Task: estimate the ML-r2SCAN, quasi-harmonic to first order result for IrBa3O6 in #225.
Answer: average linear CTE at 300 K (r2SCAN) 8.6 10⁻⁶/K

Task: estimate the ML-r²SCAN result for GaRh3La2 in #166.
Answer: average linear thermal expansion coefficient at 300 K 11.9 10⁻⁶/K

Q: What does ML-r2SCAN, quasi-harmonic to first order give for NiMoV2 in #216?
A: The average linear CTE at 300 K (r2SCAN) is 7.6 10⁻⁶/K.

Q: What does ML-r2SCAN+rVV10 give for Mg2TeS in #162?
A: The average linear thermal expansion coefficient at 300 K is 16.8 10⁻⁶/K.

Q: What does ML-r²SCAN give for Nb2ScZnN5 in #8?
A: The average linear thermal expansion coefficient at 300 K is 6.5 10⁻⁶/K.

Task: estimate the ML-r²SCAN result for Ga4In2O9 in #206.
Answer: average linear thermal expansion coefficient at 300 K 7.2 10⁻⁶/K

Task: estimate the ML-r²SCAN result for Al11O15N in P1.
Answer: average linear thermal expansion coefficient at 300 K 4.8 10⁻⁶/K

Task: estimate the ML-r²SCAN result for MoWB in #85.
Answer: average linear thermal expansion coefficient at 300 K 5.2 10⁻⁶/K

Q: What does ML-r2SCAN, quasi-harmonic to first order give for LiGaTe2 (lithium gallium telluride) in #166?
A: The average linear CTE at 300 K (r2SCAN) is 28.6 10⁻⁶/K.

Task: estimate the ML-r²SCAN result for Ga5Al7O16 in R3m.
Answer: average linear thermal expansion coefficient at 300 K 5.8 10⁻⁶/K

Task: estimate the ML-r2SCAN, quasi-harmonic to first order result for La3Ga2O in P4132.
Answer: average linear CTE at 300 K (r2SCAN) 12.7 10⁻⁶/K

Q: What does ML-r2SCAN, quasi-harmonic to first order give for In3Na2Ge in #2?
A: The average linear CTE at 300 K (r2SCAN) is 25.9 10⁻⁶/K.

Task: estimate the ML-r²SCAN result for CsCa3BePO7 in Pm.
Answer: average linear thermal expansion coefficient at 300 K 12.4 10⁻⁶/K

Task: estimate the ML-r2SCAN, quasi-harmonic to first order result for Ti16Si31P in #5.
Answer: average linear CTE at 300 K (r2SCAN) 9.1 10⁻⁶/K

Task: estimate the ML-r2SCAN, quasi-harmonic to first order result for Ir2Ga5Hf2Er2 in #13.
Answer: average linear CTE at 300 K (r2SCAN) 10.0 10⁻⁶/K

Q: What does ML-r2SCAN, quasi-harmonic to first order give for FeSc2Si in #225?
A: The average linear CTE at 300 K (r2SCAN) is 12.9 10⁻⁶/K.